Properties predicted by machine learning for real and hypothetical materials (not calculations)

melt-quenched amorphous As0.42Te0.31Ge0.27 was studied in ML-r2SCAN+rVV10 (remark: a learned potential made the glass), where its mass density equals 5.16 g cm⁻³.